A fitted model's guesses for real and hypothetical materials (not calculations):

[ML-r²SCAN+rVV10] Cd4SnGe2Te3S5 (space group Cc) (remark: without LO-TO splitting): highest-frequency Γ mode without LO–TO splitting = 336 cm^-1
[ML-r²SCAN+U] CrBaF₅ (space group C2/c) (remark: without LO-TO splitting): highest-frequency Γ mode without LO–TO splitting = 610 cm^-1
[ML-r2SCAN meta-GGA] Ge₅Te₆ (space group C2/c) (remark: without LO-TO splitting): highest-frequency Γ mode without LO–TO splitting = 183 cm^-1
[ML-r2SCAN meta-GGA] TiSbNO₄F₄ (space group R3) (remark: without LO-TO splitting): highest-frequency Γ mode without LO–TO splitting = 1557 cm^-1
[ML-r2SCAN meta-GGA] Y₄Ge₃S₁₂ (space group R3c) (remark: without LO-TO splitting): highest-frequency Γ mode without LO–TO splitting = 414 cm^-1
[ML-r²SCAN+rVV10] CuHoPbSe₃ (space group Pnma) (remark: without LO-TO splitting): highest-frequency Γ mode without LO–TO splitting = 198 cm^-1
[ML-r²SCAN+rVV10] ordered W₀.₂₅Mo₀.₇₅Te₀.₅Se₁.₅ (space group P6̄m2) (remark: without LO-TO splitting): highest-frequency Γ mode without LO–TO splitting = 346 cm^-1
[ML-r²SCAN+U] Cs2CrF6 (space group Fm-3m) (remark: without LO-TO splitting): highest-frequency Γ mode without LO–TO splitting = 616 cm^-1
[ML-r2SCAN meta-GGA] TaRu₃Ba₄O₁₂ (space group R3̄m) (remark: without LO-TO splitting): highest-frequency Γ mode without LO–TO splitting = 784 cm^-1
[ML-r²SCAN+rVV10] Al₂GaBiS₆ (space group C2/c) (remark: without LO-TO splitting): highest-frequency Γ mode without LO–TO splitting = 525 cm^-1
[ML-r2SCAN meta-GGA] Ti₅BSb₃ (space group P6₃/mcm) (remark: without LO-TO splitting): highest-frequency Γ mode without LO–TO splitting = 574 cm^-1
[ML-r2SCAN meta-GGA] Al₂Mg₂O₅ (space group P2/m) (remark: without LO-TO splitting): highest-frequency Γ mode without LO–TO splitting = 857 cm^-1